compound	space group	system	method	formation enthalpy [eV]
Mg₄In₃Bi	No. 51	neutral magnesium vacancy (VMg), Mg-rich	ML-r²SCAN	0.21
Ga₂Al₃SeI₉	No. 148	neutral iodine vacancy (VI), I-rich	ML-r2SCAN+rVV10	2.58
Bi12Fe7TeO28	P4mm	neutral O vacancy, O-rich	ML-r2SCAN+U	2.78
Zr₄GaC₃	No. 194	neutral gallium vacancy (VGa), Ga-rich	ML-r²SCAN	2.45
LaNiSi	I41md	neutral La vacancy, La-rich	ML-r²SCAN	4.49
Sc₂Ni₂Ru₃Rh₄	No. 160	neutral ruthenium vacancy (VRu), Ru-rich	ML-r²SCAN	1.18
Fe₂AlC	No. 194	neutral carbon vacancy (VC), C-rich	ML-r²SCAN	0.34
Ga₄Sb₃As	No. 215	neutral antimony vacancy (VSb), Sb-rich	ML-r2SCAN+rVV10	3.07
Pd₃Sb₄O₆Br₆	No. 217	neutral oxygen vacancy (VO), O-rich	ML-r²SCAN	3.07
SrZr2Fe6N6	Cmme	neutral N vacancy, N-rich	ML-r²SCAN	1.94
ThTi2O6	C2/m	neutral Th vacancy, Th-rich	ML-r²SCAN	15.46
Ag₂GeAs₁₂S₁₂	No. 186	neutral sulfur vacancy (VS), S-rich	ML-r²SCAN	1.18
NdWN₃	No. 33	neutral nitrogen vacancy (VN), N-rich	ML-r²SCAN	1.91
RbCa₃PS₃	No. 217	neutral sulfur vacancy (VS), S-rich	ML-r²SCAN	4.85
NiRh₄Pt₄	No. 139	neutral nickel vacancy (VNi), Ni-rich	ML-r²SCAN	1.42
Cs₂Pr₂Eu₃Tl₃Se₁₀	No. 1	neutral europium vacancy (VEu), Eu-rich	ML-r2SCAN+rVV10	6.05
La₅Sn₂Te₂	No. 64	neutral tellurium vacancy (VTe), Te-rich	ML-r2SCAN+rVV10	4.61
ZrSiO4	I41/a	neutral O vacancy, O-rich	ML-r²SCAN	6.26
CaNi2As2	I4/mmm	neutral As vacancy, As-rich	ML-r²SCAN	2.20
Ag2CaSiTe4	I-4	neutral Ag vacancy, Ag-rich	ML-r2SCAN+rVV10	0.38
PdNbS₂	No. 194	neutral niobium vacancy (VNb), Nb-rich	ML-r²SCAN	4.91
CeMoC2	Pnma	neutral C vacancy, C-rich	ML-r²SCAN	0.66
MnZn₂FeNi₁₄Rh	No. 156	neutral nickel vacancy (VNi), Ni-rich	ML-r²SCAN	1.17
FeCo₆Os₆Rh	No. 160	neutral cobalt vacancy (VCo), Co-rich	ML-r²SCAN	1.72
Ba₂Na₂MnS₂Se₂	No. 215	neutral sulfur vacancy (VS), S-rich	ML-r²SCAN	4.68
Cu₂B₂Te₃S	No. 5	neutral copper vacancy (VCu), Cu-rich	ML-r²SCAN	-0.09
La₂GdO₃	No. 164	neutral oxygen vacancy (VO), O-rich	ML-r²SCAN	6.51
Ba3In2P4	Pnnm	neutral Ba vacancy, Ba-rich	ML-r2SCAN+rVV10	4.76
MgAl₂SiP₄	No. 121	neutral aluminum vacancy (VAl), Al-rich	ML-r2SCAN+rVV10	5.25
K₄CoO₄	No. 137	neutral oxygen vacancy (VO), O-rich	ML-r2SCAN+U	2.73
W2S3	P21/m	neutral W vacancy, W-rich	ML-r²SCAN	0.69
SrSi	Cmcm	neutral Si vacancy, Si-rich	ML-r²SCAN	1.84